Q: What does ML-DFT-r2SCAN give for CdZrAs₂ (#166)?
A: The Drude plasma energy ħΩ_p is 2.65 eV.

Q: What does ML-DFT-r2SCAN give for Ga and Pt on each other's sites in Fe₃Pt₁₂Ga (#123) (charge: 0)?
A: The defect formation energy E_form of a closely spaced antisite pair is 0.58 eV.

Q: What does an ML model of a dielectric-dependent hybrid + SOC give for Na₀.₅K₀.₅TaO₃/Pb₀.₅Sr₀.₅HfO₃, coherently strained to (001)-oriented Ba₀.₅Ca₀.₅TiO₃ (remark: this method failed a lab check)?
A: The valence band offset (first layer relative to the second layer) is -1.16 eV.

Task: estimate the ML model of the study of a defect (r2SCAN, against HSE06's band edges) result for an interstitial Na atom in ordered Mg₀.₅Zn₀.₅Te (#122) (remark: further charges may be stable).
Answer: defect formation energy E_f (E_F at midgap, most favorable chemical potentials) 0.81 eV

Q: What does ML-r2SCAN, from the Fermi surface give for Na₂₁In₁₄GeRu₃ (#146)?
A: The direction-averaged plasma frequency is 1.77 eV.

Task: estimate the ML-DFT-r2SCAN result for amorphous Si₀.₄₅Y₀.₄₃Ta₀.₁₂O₁.₀₄₁N₀.₅₃₆ (remark: a learned potential made the glass).
Answer: predicted bandgap with tail states 3.09 eV

Task: estimate the ML-r2SCAN+rVV10 with HSE06 band edges result for V(110) on LiYF4(101) (scheelite structure).
Answer: n-SBH 3.41 eV

Task: estimate the ML-r2SCAN+U result for a (10-1)-oriented surface of monoclinic Li₂Co(SO₄)₂ (from the bulk band edges).
Answer: ionization potential (IP) 7.48 eV

Q: What does ML-DFT-r2SCAN give for a (101)-oriented surface of TmCrGe (#74)?
A: The surface energy is 1.44 J/m^2.

Q: What does ML-r2SCAN+rVV10 give for a (131)-oriented surface of Ba₃Cu₂P₄ (#12)?
A: The work function Φ is 3.06 eV.

Task: estimate the ML-DFT-HSE06 result for a Nb substitutional on Ti in Mg₄TiGeO₈ (#8) (remark: further charges may be stable).
Answer: (+/0) thermodynamic transition level above the valence band edge 3.73 eV

Q: What does ML-DFT-r2SCAN give for BaSrGa4O8 (P-31m) (remark: without LO-TO splitting)?
A: The highest Γ-point phonon frequency is 830 cm⁻¹.

Task: estimate the ML-r2SCAN+rVV10 result for the (001) surface of GeTaO4 (Cmcm).
Answer: ionization potential (IP) 6.42 eV

Q: What does ML-RPBE give for a (11-2)-oriented surface of ClCu₂ (#12)?
A: The E_ads of CH₃ (RPBE) is 1.38 eV.

Task: estimate the ML-DFT-r2SCAN result for Y₂ScIn₉ (#123).
Answer: incompressibility 62 GPa

Q: What does ML-DFT-r2SCAN give for Ca₃Sc₂Te₂O₁₂ (#139)?
A: The m_h is 2.25 m₀.